Estimated by a model fitted to DFT

- AlN, N monovacancy next to Co at an interstitial site: surrogate DFT-HSE06 association energy (positive means attraction) for V_N^{+2} + Co_i^{+2} ⇌ (V_N–Co_i)^{+4} -1.15 eV
- monoclinic ZrO2 (No. 14), B atom occupying a Zr lattice site next to C at an interstitial site: ML-DFT-HSE06 association energy (positive means attraction) for B_Zr^{-1} + C_i^{+2} ⇌ (B_Zr–C_i)^{+1} 3.52 eV
- monoclinic HfO2 (No. 14), Te atom occupying an O lattice site next to an O self-interstitial: ML-predicted DFT-HSE06 association energy (positive means attraction) for Te_O^{0} + O_i^{0} ⇌ (Te_O–O_i)^{0} 2.15 eV
- MgO, F atom occupying an O lattice site next to an O self-interstitial: surrogate DFT-HSE06 association energy (positive means attraction) for F_O^{+1} + O_i^{-2} ⇌ (F_O–O_i)^{-1} 2.5 eV
- rhombohedral LaAlO3, N atom occupying an O lattice site next to a Zn atom occupying an Al lattice site: estimated DFT-HSE06 association energy (positive means attraction) for Fermi level in the middle of the gap -0.19 eV
- InGaZnO4 (No. 10), Ca atom occupying a Zn lattice site next to a Ga antisite on the Zn site, ordered alloy: ML-predicted DFT-HSE06 association energy (positive means attraction) for Ca_Zn^{0} + Ga_Zn^{+1} ⇌ (Ca_Zn–Ga_Zn)^{+1} 0.06 eV
- fluorite CaF2, O atom occupying a F lattice site next to a Re atom occupying a Ca lattice site: ML-estimated DFT-HSE06 association energy (positive means attraction) for Fermi level at the conduction band minimum -0.42 eV
- α-quartz SiO2, Mg atom occupying a Si lattice site next to a Zn atom occupying a Si lattice site: ML-predicted DFT-HSE06 association energy (positive means attraction) for Fermi level at the valence band maximum 1.23 eV